ML estimates for known or invented materials (not calculations)

Cu3 F2 H6 Ni1 O6 in R3̄m, at 300 K / ML-r²SCAN+U / lattice thermal diffusivity (D_lat): 2.60 mm²/s
Bi1 Cl1 I2 in C2/m, at 300 K / ML-r²SCAN+rVV10 / lattice thermal diffusivity (D_lat): 0.60 mm²/s
In3 Se8 Y3 Zr1 in R3̄m, at 300 K / ML-r²SCAN+rVV10 / lattice thermal diffusivity (D_lat): 0.57 mm²/s
MgSb2O4 in Cmcm, at 300 K / ML-r²SCAN+U / lattice thermal diffusivity (D_lat): 1.62 mm²/s
Bi1 La1 O3 in R3c, at 300 K / ML-r²SCAN+U / lattice thermal diffusivity (D_lat): 1.11 mm²/s
Cd1 Mn4 Te5 in P3m1, at 300 K / ML-r²SCAN+rVV10 / lattice thermal diffusivity (D_lat): 2.66 mm²/s
Mn1 Na6 Te4 in P6₃mc, at 300 K / ML-r²SCAN+rVV10 / lattice thermal diffusivity (D_lat): 0.49 mm²/s
Li2Pa3Co7S12O8 in C2/m, at 300 K / ML-r²SCAN+U / lattice thermal diffusivity (D_lat): 1.60 mm²/s